Output of a DFT surrogate for known or invented materials:

Calculations on Zr₃Cu₄Si₂/SiGe (110) with ML-r²SCAN with HSE06 band edges (remark: this method failed a lab check) yield a Schottky barrier height for holes of 0.50 eV.
With ML-r²SCAN with HSE06 band edges, we obtain for HfGa₂/ZnO (0001) (remark: this method failed a lab check) a Schottky barrier height for holes of 3.39 eV.
Calculations on ScPt₃/Ga₂AsP (001) with ML-r²SCAN with HSE06 band edges (remark: this method failed a lab check) yield a Schottky barrier height for holes of 0.84 eV.
With ML-r²SCAN with HSE06 band edges, we obtain for V₃Si/SiGe (110) (remark: this method failed a lab check) a Schottky barrier height for holes of 0.42 eV.
With ML-r²SCAN with HSE06 band edges, we obtain for V₂C/InAs (100) (remark: this method failed a lab check) a Schottky barrier height for holes of 0.64 eV.
With ML-r²SCAN with HSE06 band edges, we obtain for ZrRu/diamond (111) (remark: this method failed a lab check) a Schottky barrier height for holes of 1.26 eV.
Calculations on Re₃B/c-BN (110) with ML-r²SCAN with HSE06 band edges (remark: this method failed a lab check) yield a Schottky barrier height for holes of 2.76 eV.
Calculations on Mo₃Os/ZnO (0001) with ML-r²SCAN with HSE06 band edges (remark: this method failed a lab check) yield a Schottky barrier height for holes of 2.94 eV.